Learned estimates of DFT results for real and hypothetical materials (not first-principles results):

LaScO3/LaAl0.75Lu0.25O3 on BaTiO3(001) by an ML model of a dielectric-dependent hybrid + SOC (remark: this method failed a lab check) -> electron barrier from the first layer into the second -0.02 eV
junction between YLuO3 and LaScO3, strained to PrScO3 (001) by an ML model of a dielectric-dependent hybrid + SOC (remark: this method failed a lab check) -> electron barrier from the first layer into the second -0.53 eV
β-Al1.25In0.5Ga0.25O3/β-Ga2O3 on β-Al0.75In0.25GaO3(001) by an ML model of a dielectric-dependent hybrid + SOC (remark: this method failed a lab check) -> electron barrier from the first layer into the second -0.44 eV
junction between La0.5Bi0.5Ga0.5In0.5O3 and BiAlO3, strained to SrZr0.5Hf0.5O3 (001) by an ML model of a dielectric-dependent hybrid + SOC (remark: this method failed a lab check) -> electron barrier from the first layer into the second -1.20 eV
junction between KNbO3 and BiInO3, strained to NdGaO3 (001) by an ML model of a dielectric-dependent hybrid + SOC (remark: this method failed a lab check) -> electron barrier from the first layer into the second 1.51 eV
junction between LaScO3 and SrHfO3, strained to PbSn0.75Ti0.25O3 (001) by an ML model of a dielectric-dependent hybrid + SOC (remark: this method failed a lab check) -> electron barrier from the first layer into the second -0.32 eV
junction between BaSnO3 and YIn0.5Sc0.5O3, strained to Sr0.5Pb0.5TiO3 (001) by an ML model of a dielectric-dependent hybrid + SOC (remark: this method failed a lab check) -> electron barrier from the first layer into the second 3.51 eV
junction between CaGe0.5Zr0.5O3 and Ba0.5Sr0.5Zr0.75Sn0.25O3, strained to Sr0.5Pb0.5TiO3 (001) by an ML model of a dielectric-dependent hybrid + SOC (remark: this method failed a lab check) -> electron barrier from the first layer into the second -0.54 eV
junction between PbGe0.75Ti0.25O3 and KNbO3, strained to KTa0.5Nb0.5O3 (001) by an ML model of a dielectric-dependent hybrid + SOC (remark: this method failed a lab check) -> electron barrier from the first layer into the second -0.43 eV
junction between KNbO3 and SrTi0.75Sn0.25O3, strained to GdScO3 (001) by an ML model of a dielectric-dependent hybrid + SOC (remark: this method failed a lab check) -> electron barrier from the first layer into the second 0.76 eV
junction between LaInO3 and Pb0.5Sr0.5HfO3, strained to LSAT (001) by an ML model of a dielectric-dependent hybrid + SOC (remark: this method failed a lab check) -> electron barrier from the first layer into the second -0.61 eV
junction between SrZrO3 and NaNbO3, strained to Ca0.5Pb0.5Hf0.25Sn0.75O3 (001) by an ML model of a dielectric-dependent hybrid + SOC (remark: this method failed a lab check) -> electron barrier from the first layer into the second -2.21 eV
junction between SrGe0.75Zr0.25O3 and PbTiO3, strained to NdGaO3 (001) by an ML model of a dielectric-dependent hybrid + SOC (remark: this method failed a lab check) -> electron barrier from the first layer into the second -1.20 eV
junction between PbTi0.25Zr0.75O3 and BiYO3, strained to Ba0.5Sr0.5HfO3 (001) by an ML model of a dielectric-dependent hybrid + SOC (remark: this method failed a lab check) -> electron barrier from the first layer into the second 0.64 eV
La0.5Bi0.5InO3/Sr0.5Ca0.5Zr0.5Hf0.5O3 on PbHfO3(001) by an ML model of a dielectric-dependent hybrid + SOC (remark: this method failed a lab check) -> electron barrier from the first layer into the second 1.10 eV
PbSnO3/Ba0.5Pb0.5TiO3 on SrTiO3(001) by an ML model of a dielectric-dependent hybrid + SOC (remark: this method failed a lab check) -> electron barrier from the first layer into the second -0.30 eV
junction between SrTi0.5Zr0.5O3 and LaScO3, strained to YInO3 (001) by an ML model of a dielectric-dependent hybrid + SOC (remark: this method failed a lab check) -> electron barrier from the first layer into the second 1.75 eV
junction between BaTi0.25Zr0.75O3 and PbSnO3, strained to PbSnO3 (001) by an ML model of a dielectric-dependent hybrid + SOC (remark: this method failed a lab check) -> electron barrier from the first layer into the second -0.58 eV
β-Al1.25In0.25Ga0.5O3/β-Al0.75Ga1.25O3 on β-Al1.25Ga0.75O3(−201) by an ML model of a dielectric-dependent hybrid + SOC (remark: this method failed a lab check) -> electron barrier from the first layer into the second -0.11 eV
junction between β-Ga0.75Al1.25O3 and β-Ga2O3, strained to β-Al1.5In0.5O3 (−201) by an ML model of a dielectric-dependent hybrid + SOC (remark: this method failed a lab check) -> electron barrier from the first layer into the second -1.03 eV
β-In0.25Ga1.75O3/β-AlGaO3 on β-Al0.75Ga1.25O3(001) by an ML model of a dielectric-dependent hybrid + SOC (remark: this method failed a lab check) -> electron barrier from the first layer into the second 1.18 eV
junction between NaNb0.5Ta0.5O3 and Ag0.5K0.5SbO3, strained to PrScO3 (001) by an ML model of a dielectric-dependent hybrid + SOC (remark: this method failed a lab check) -> electron barrier from the first layer into the second -1.88 eV
junction between NaTaO3 and Ca0.5Ba0.5ZrO3, strained to Ba0.5Sr0.5Hf0.25Sn0.75O3 (001) by an ML model of a dielectric-dependent hybrid + SOC (remark: this method failed a lab check) -> electron barrier from the first layer into the second 1.25 eV
junction between KSb0.25Nb0.75O3 and NaSbO3, strained to NaNbO3 (001) by an ML model of a dielectric-dependent hybrid + SOC (remark: this method failed a lab check) -> electron barrier from the first layer into the second -0.37 eV